In place of calculations or measurements, all entries below give a machine-learned model's estimate of what the named method would yield. Some random noise has been added.

Density functional theory with ML-HSE06 puts the defect binding energy (pair and separate parts all uncharged, positive means bound) for an extra Mo atom on the monolayer captured by a vacancy left by a missing Mo atom in monolayer MoTe2 at about 3.92 eV.
We consider InGaAs2 with an empty As lattice site sitting right next to B at a site normally held by In, for which the ML-HSE06 neutral-pair binding energy (positive when the pair is more stable than its separate neutral parts) is 0.1 eV.
Checked the ML-HSE06 neutral-state binding energy for the nearest-neighbour configuration of an extra Zr atom between lattice sites and the Pd-on-In substitution in bixbyite In2O3 and got about 3.14 eV.
As for the nearest-neighbour configuration of the Al monovacancy and the Ru-on-Al substitution in AlAs (F-43m), the pair binding strength (energy by which the neutral pair lies below its separate neutral constituents) with ML-HSE06 comes out at about 0.66 eV.
Note that the ML-HSE06 binding energy (neutral pair relative to its separate neutral parts, positive if bound) for the Zn_i defect paired with one W atom in an interstitial position at nearest-neighbour distance in rutile GeO2 is -0.2 eV.
Result for zinc-blende GaP containing an extra Sc atom between lattice sites and Ti at an interstitial site as nearest neighbours, ML-HSE06 level, neutral-pair binding energy (positive when the pair is more stable than its separate neutral parts): about 0.7 eV.
For the pair stabilization energy (energy saved by combining two neutral defects into a neutral complex) for a pair of adjacent defects in monoclinic ZrO2 comprising S substituting for O and the Nb interstitial, the ML-HSE06 value is 0.6 eV.
Our ML-HSE06 estimate of the neutral-pair binding energy for Si on the Mo sublattice in the first coordination shell of the Cl-on-S substitution in monolayer MoS2 is 2.6 eV.
For the neutral-pair binding energy of an empty Zn lattice site and Ni substituting for Zn on neighbouring sites in zinc-blende ZnS, ML-HSE06 yields 2.55 eV.
ML-HSE06 predicts the pairing energy (isolated neutral defects minus neutral pair, positive if bound) for a pair of adjacent defects in monolayer MoSe2 comprising the Br-on-Se substitution and an added B atom on top of the layer to be 2.2 eV.
With the ML-HSE06 functional, the neutral-pair binding energy for the As_O substitutional defect with Nb at a site normally held by Si as its nearest neighbour in hafnon, HfSiO4 works out to 4.3 eV.
Next is Sb substituting for N as a nearest neighbour of Sb on the B sublattice in cubic BN, where ML-HSE06 puts the pair binding energy (energy of the isolated neutral defects minus that of the neutral pair) at about -1.4 eV.
At the ML-HSE06 level, the defect-pair binding energy for a defect pair in Hf0.5Zr0.5O2 in hafnia's polar orthorhombic form, with Hf and Zr in alternate (001) planes with P substituting for O next to Mn occupying one Hf site (remark: all defects neutral) is about 3.70 eV.
For the Ni-on-Al substitution and one C atom in place of a host As atom in adjacent positions in the AlAs lattice, ML-HSE06 gives the binding energy (neutral pair relative to its separate neutral parts, positive if bound) as about -0.5 eV.
With exchange and correlation described by ML-HSE06, the association energy (energy released on pairing, with all species neutral) for a defect pair in cuprite Cu2O with a single Ni atom replacing Cu next to Pd at an interstitial site is about 1.0 eV.
As for a defect pair in α-Al2O3 with one Te atom in place of a host O atom next to the Pt interstitial, the pair binding energy (energy of the isolated neutral defects minus that of the neutral pair) with ML-HSE06 comes out at about 1.5 eV.
